# A fitted model's guesses for materials that may not exist (not simulated directly)

ML-DFT-r2SCAN run on monoclinic Ga2RhAu3 in #6 finished: plasma energy ħω_p = 5.1 eV
ML-r²SCAN with HSE06 band edges run on YTaO4 in C2/c, Cl on O's site (remark: further charges may be stable) finished: trap level E_t − E_v (+1/0) = 4.3 eV
ML-r²SCAN and HSE06 run on triclinic Sr3CuON2 in #1 finished: static relative permittivity = 15
ML-r²SCAN+rVV10 with HSE06 band edges run on film of Pd(001) on LiCl(110) finished: n-type barrier height = 4.1 eV
ML-DFT-r2SCAN run on La2Se2(Se2) in C2/m finished: heat of formation = -1.9 eV/atom
ML-DFT-r2SCAN run on cubic MoCrCo2 in #225 finished: bulk modulus B = 213 GPa
ML-DD-r²SCANH with spin-orbit coupling run on orthorhombic Na2Sn3O7 in #62 finished: predicted VBM–CBM gap = 4.9 eV
ML-DFT-r2SCAN run on tetragonal BaMg2NiZn in #123 finished: predicted VBM–CBM gap = 0.0 eV